Estimates, from a fitted model

For each compound: ML-estimated thermal conductivity κ [W/(m K)]; ML-estimated formation enthalpy [eV/atom]
Rb2Ag4Te3 is 0.305, -0.54
Al2GeI6Cl16 is 0.73, -0.9
Er2GeS5 is 1.61, -1.6
Li4CaN2 (R-3m) is 4.79, -0.57
Li15Fe3Cl2O19 is 2.88, -1.9
ZrNiO is 10.9, -1.9
NiSe2S5 (Pbcn) is 3.00, -0.14
LiIn3Te3S2 is 1.26, -0.68
CaBe2Sb2 is 7.3, -0.43
Sc0.04Al0.96N is 27.1, -1.6
Cd0.94Zn0.06Te (F-43m) is 3.13, -0.51
RbNbCl6 (P21/c) is 0.77, -1.7
ErZnGaO4 is 7.2, -2.8
Cd0.84Be0.16S is 3.10, -0.8
Zr4ZnN6 is 5.1, -1.6
LiTi2As3O12 is 2.99, -2.1
SmAl3Cd2O8 is 2.87, -2.9
MgTe0.08Se0.92 is 2.81, -1.5
Ir0.91Se1.99S0.01 is 5.1, -0.40
Hg(GaTe2)2 is 1.26, -0.38
ZnAg4Ge2S7 is 0.375, -0.41
Ni2AuS3 is 3.92, -0.35
Mg2Ir2O7 is 7.2, -1.6
ZnFeH4P4O10 is 2.38, -1.8